At the ML-r²SCAN+rVV10 level, a-Ge23As4S35Ga38 (remark: a learned potential made the glass) shows a formation energy of -0.4 eV/atom.

At the ML-r²SCAN+rVV10 level, monoclinic Y2Se2S (C2/m, monoclinic) shows a mean electron mass of 0.6 m_e.

According to ML-r²SCAN+rVV10, amorphous Ga66In18Mg11Zn5 oxide (remark: a learned potential made the glass) has a density of 5.4 g/cm³.

At the ML-DFT (r2SCAN) level, ZrOs on InGaP2(110) shows an interface energy of 0.3 J/m².

According to an ML model of a learned potential, a-Si0.61Al0.32Sc0.07O0.999N0.538 has a density of 2.8 g/cm³.

At the ML-DFT (r2SCAN) level, orthorhombic EuScHgO4 (Cmcm, orthorhombic) (300 K) shows an isotopically pure lattice thermal conductivity of 5 W/(m K).

According to ML-PBEsol+U, cubic MgCr2Se4 (Fd-3m, cubic) has an electronic permittivity of 9.

According to ML-r²SCAN+rVV10, a-Si0.44Ca0.34B0.22O0.477N0.715 (remark: a learned potential made the glass) has a formation energy of -1.9 eV/atom.

According to an ML model of the study of a defect (r²SCAN+rVV10, against HSE06's band edges), the H_i defect in tetragonal Cd4Te2SeS (I-42m, tetragonal) (remark: further charges may be stable) has a defect's formation energy in mid-gap, under the growth that favours it of 1.3 eV.

According to ML-r²SCAN+rVV10, monolayer SnSe on Sc(0001) has a unrelaxed work of separation of 4.2 J/m².

At the ML-hybrid DFT (HSE06) level, triclinic H28C21BrNO3 (P-1, triclinic) shows an estimated band gap of 4.3 eV.

According to ML-DFT (r2SCAN), a-Al2O3 with a largely disordered Sc3V metal gate (remark: a learned potential made the glass) has a unrelaxed work of separation of 4.6 J/m².

At the ML-r²SCAN+rVV10 level, non-crystalline silicon aluminum oxynitride (Al/(Si+Al) = 0.35, N/(N+O) = 0.18) (remark: a learned potential made the glass) shows a formation energy of -2.6 eV/atom.

According to ML-DFT (r2SCAN), orthorhombic BaScSn2 (Cmcm, orthorhombic) has a plasma frequency of 2.2 eV.

According to ML-hybrid DFT (HSE06), orthorhombic Zn4Ge10O23F2 (Pbam, orthorhombic) has an estimated band gap of 4.0 eV.

At the ML-hybrid DFT (HSE06) level, orthorhombic chromium(II) oxide (Pmmn, orthorhombic) shows an energy of formation of -1.8 eV/atom.